Crystal, Symmetry, Functional, Remark, Result
Ca₃TiAl₂Si₂Sn₂O₁₆, Cc, ML-DFT (r2SCAN), without LO-TO splitting, highest zone-center phonon 991 cm-1
interface between a-Er₂Zr₂O₇ and 1L molybdenum disulfide, -, ML-r²SCAN with hybrid band edges, a learned potential made the glass; this method failed a lab check; 4f levels left out, electron barrier 2.9 eV